Machine-learning estimates, not calculations

[ML-estimated r²SCAN+rVV10] W(110) [Im-3m]/GeO2(100) [P42/mnm] interface (remark: this method failed a lab check: work of separation): work of separation = 2.97 J/m²
[ML-estimated r²SCAN+rVV10] ThN(100) [Fm-3m]/LiO(10-12) [P63/mmc] interface (remark: this method failed a lab check: work of separation): work of separation = 6.52 J/m²
[ML-estimated r²SCAN+rVV10] BaPd(010) [Cmcm]/Pd3Sn(100) [Pm-3m] interface: work of separation = 2.01 J/m²
[ML-estimated r²SCAN+rVV10] Cmc21 MoP2(111) on P6/mmm LaGa2(10-11): work of separation = 2.23 J/m²
[ML-estimated r²SCAN+rVV10] Ba4Ta2O9(10-12) [P63/m]/ZnCl2(110) [Pna21] interface: work of separation = 1 J/m²
[ML-estimated r²SCAN+rVV10] NbRu(101) [P4/mmm]/TaAs2(20-1) [C2/m] interface: work of separation = 3.32 J/m²
[ML-estimated r²SCAN+rVV10] Pm-3m RbGeI3(100) on P3121 BaZnO2(01-12): work of separation = 0.84 J/m²
[ML-estimated r²SCAN+rVV10] BeSiN2(010) [Pna21]/Ge(110) [Fd-3m] interface: work of separation = 1.1 J/m²